# Neural-network predictions for possibly hypothetical materials

Calculations on the Fm-3m Au (111)/P63/mmc AgCoO2 (0001) interface with ML-r2SCAN+rVV10 (remark: this method failed a lab check) yield a work of separation of 2.04 J/m².
Calculations on amorphous Ge35As15Se50 with ML-r2SCAN+D3 (remark: a learned potential made the glass) yield a formation energy of -0.10 eV/atom.
Calculations on the BaxSr1−xTiO3 (x = 0.5)/CaSnO3 interface on GdScO3(001) with an ML model of a dielectric-dependent hybrid + spin-orbit coupling (remark: this method failed a lab check) yield a hole barrier from the first layer into the second of 1.12 eV.
With ML-r2SCAN+rVV10 with HSE06 band edges, we obtain for the Ru (0001)/La2SiO5 (−101) (X1 oxyorthosilicate type) interface an electron barrier of 2.82 eV.
Calculations on the P-4m2 HgCdTe2 (100) [zincblende (110)]/Immm Na2PtO2 (001) interface with ML-r2SCAN+rVV10 (remark: this method failed a lab check) yield a work of separation of 0.37 J/m².
Calculations on Ge12Sb28Te60 glass (at.%) with ML-r2SCAN (remark: a learned potential made the glass) yield a static dielectric constant of 41.8.
Calculations on ordered Hf0.5Ti0.5S3 (space group P-1) with ML-HSE06 yield an electronic permittivity of 7.37.
With ML-r2SCAN+rVV10 with HSE06 band edges, we obtain for P63/mmc InGaO3 (10-12) contacted by Fd-3m LuRh2 (110) (remark: this method failed a lab check) an electron barrier of -0.23 eV.
Calculations on I4/m Ga2Te5 (100) contacted by P213 PtAl (100) with ML-r2SCAN+rVV10 with HSE06 band edges (remark: this method failed a lab check) yield an electron barrier of 0.76 eV.
With ML-r2SCAN with HSE06 band edges, we obtain for interstitial H in Ca2MgO3 (space group P-3m1) (in the growth that favours it most) (remark: further charges may be stable) a formation energy with Fermi level in mid gap of 1.52 eV.
Calculations on Mn5B2W3 (space group Cmce) with ML-r2SCAN yield a phonon-limited resistivity at 300 K of 97 μΩ cm.
Calculations on the F-43m AlSb (110)/P-3m1 BaMg2As2 (10-11) interface with ML-r2SCAN+rVV10 (remark: this method failed a lab check) yield a work of separation of 0.49 J/m².